Estimates for ideal, clean interfaces

cubic Na (110) grown on cubic ZnAl2O4 (110)
functional: ML-estimated r2SCAN+rVV10
remark: this method failed a lab check: work of separation
work of separation: 1.21 J/m2

Fm-3m YH2(110) on Pnma GdGaO3(110)
functional: ML-estimated r2SCAN+rVV10
remark: this method failed a lab check: work of separation
work of separation: 1.88 J/m2